Estimated by a model fitted to DFT

Compound & Symmetry & System & Functional & Remark & Result \\
\hline
wurtzite GaN & - & first-neighbour pair formed by the Te_N substitutional defect and the Cd-on-Ga substitution & ML-predicted HSE06 & - & binding energy (attraction positive) for Cd_Ga(0) + Te_N(+2) → Cd_Ga–Te_N(+2) 1.27 eV \\
zinc-blende GaAs & - & Si_Ga-Na_i complex & estimated HSE06 & shallow levels aren't counted & (+2/0) level measured from the valence band maximum 1.21 eV \\
m-HfO2 & - & N interstitial next to Y occupying one Hf site & ML-predicted HSE06 & - & Fermi-level-dependent binding energy at mid-gap -0.03 eV \\
BAs & F-43m & Ni_B–V_B pair, q = +1, zinc-blende & ML-predicted r2SCAN & - & migration barrier 3.29 eV \\
β-Ga2O3 & - & Br in place of one O atom beside substitutional Be on the Ga sublattice & ML-estimated HSE06 & shallow levels aren't counted & +2/+1 level, VBM-referenced 0.46 eV \\
c-BN & - & W occupying one B site immediately neighbouring a single N vacancy & ML-predicted HSE06 & shallow levels aren't counted & distance of the +1/0 level below the conduction band 2.62 eV \\
wurtzite AlN & - & manganese at an aluminum site paired with a chromium atom at an interstitial site & ML-HSE06 & shallow levels aren't counted & position of the +1/0 level above the VBM 2.4 eV \\
HfZrO4 & Pc & substitutional Li on the Zr site in the first coordination shell of La at a site normally held by Zr, an ordered alloy & ML-estimated HSE06 & shallow levels aren't counted & +1/0 level, VBM-referenced 0.54 eV \\
monoclinic ZrO2 & - & O at an interstitial site as a nearest neighbour of one La atom in place of a host Zr atom & surrogate HSE06 & shallow levels aren't counted & depth of the -1/-3 level below the CBM 2.56 eV \\
wurtzite ZnO & - & Ga_O-K_i complex & surrogate HSE06 & shallow levels aren't counted & position of the +2/0 level above the VBM 1.32 eV \\
3C-SiC & - & extra, interstitial sodium atom beside nitrogen substituting for carbon & ML-predicted HSE06 & - & fixed-charge binding energy (q = +2) -0.55 eV \\
wurtzite BeO & - & Br(i) in charge state +1 & ML-predicted r2SCAN & - & activation energy for migration 1.68 eV \\
α-Al2O3 & R-3c & Sn substituting for Al directly beside Zn at a site normally held by Al & ML-estimated HSE06 & - & complex binding energy, Sn_Al(+1) + Zn_Al(0) → Sn_Al–Zn_Al(+1) 0.11 eV \\
SiGe, ordered as zinc blende (the real alloy is random) & - & Be on Ge's site next to interstitial Be & estimated HSE06 & - & binding energy with pair and constituents neutral 2.64 eV \\
alpha-quartz SiO2 & - & Na_Si substitution paired with interstitial Na & estimated HSE06 & - & complex binding energy with E_F at mid-gap 3.15 eV \\
rhombohedral LaAlO3 & - & Y replacing an Al atom beside Sc on the Al site & ML-predicted HSE06 & - & binding energy, neutral complex from neutral partners 0.01 eV \\
LiTaO3 & - & +2 state of the Fe interstitial, rhombohedral & ML-r2SCAN & - & rate-limiting migration barrier 1.81 eV \\
Si2N2O & Cmc21 & migration of interstitial Pd, orthorhombic, charge +2 & ML-predicted HSE06 & - & migration barrier 0.55 eV \\
CdTe & F-43m & C interstitial in the -2 charge state, zinc-blende & ML-HSE06 & - & energy barrier for diffusion (excluding formation) 1.05 eV \\
zircon, ZrSiO4 & - & Fe interstitial directly beside Nb occupying one Si site & surrogate HSE06 & - & binding energy (positive if they attract) (Nb_Si(+1) + Fe_i(+1) → Nb_Si–Fe_i(+2)) -0.12 eV \\
diamond-cubic Ge & Fd-3m & nearest-neighbor pair of substitutional oxygen on the germanium sublattice and boron in place of one germanium atom & surrogate HSE06 & - & binding energy (Fermi level at the conduction band's bottom) 0 eV \\
diamond cubic Si & - & Be in place of one Si atom next to Zn at a Si site & ML-estimated HSE06 & shallow levels aren't counted & transition level above valence band (0/-1) 0.2 eV \\
rutile TiO2 & - & Se_i in charge state +6 & ML-r2SCAN & - & migration barrier 1.14 eV \\
diamond (C) & - & Te occupying one C site directly beside the Be interstitial & ML-HSE06 & shallow levels aren't counted & thermodynamic charge transition level (+1/0) from the valence band 3.53 eV \\
fluorite CeO2 & - & complex of a vacancy on the O site and an extra, interstitial Co atom & ML-HSE06 & shallow levels aren't counted & location of ε(+5/+4) above the valence band edge 1.23 eV \\
La2O3 & - & vacancy-assisted Cl on O sites (with V_O) carrying total charge +3, hexagonal & ML-r2SCAN & - & hopping barrier for long-range diffusion 1.25 eV \\
In0.5Ga0.5As, with In and Ga in alternate (001) planes (the real alloy is mostly random) & - & nearest-neighbour configuration of the Be_Ga substitutional defect and the Li_In substitutional defect & ML-predicted HSE06 & - & binding energy for E_F pinned at the conduction band's bottom -0.65 eV \\
bixbyite In2O3 & - & Ge on In's site next to interstitial Mn & ML-predicted HSE06 & - & binding energy of the pair in charge state +2 0.07 eV \\
YF3 & - & Cr_int^+2, orthorhombic & ML-r2SCAN & - & migration barrier 1.49 eV \\
WS2 & P63/mmc & Nb(i) carrying total charge 0, bulk 2H & ML-estimated HSE06 & - & rate-limiting migration barrier 1.56 eV \\
YOF & R-3m & Br interstitial [-1], rhombohedral & surrogate r2SCAN & - & migration barrier 1.26 eV \\
cuprite (Cu2O) & - & nearest-neighbour pair of one Te atom in place of a host O atom and substitutional Cu on the O site & ML-estimated HSE06 & - & neutral complex dissociation energy 0.58 eV \\